Surrogate-model predictions

When Al occupying one Si site in the first coordination shell of one Ca atom in place of a host Si atom in α-quartz SiO2 in P3221 is calculated with estimated HSE06, the energy lowering upon pairing, Al_Si(0) + Ca_Si(+1) → Al_Si–Ca_Si(+1) is 1.79 eV.